Calculated results with some random noise added

At the approximate r2SCAN level, Fe atom at an interstitial site with charge +3 in TiO2 (rutile, unpaired electrons: 3) (remark: The test that the top is a first-order saddle didn't settle; If the spin changes on the way, to 5 unpaired electrons, the barrier in r2SCAN could be as low as 0.20 eV; In HSE06 the form with 5 unpaired electrons is 0.30 eV lower, and its own barrier is 0.24 eV) shows a migration enthalpy (along [0 0 1]) of 0.63 eV.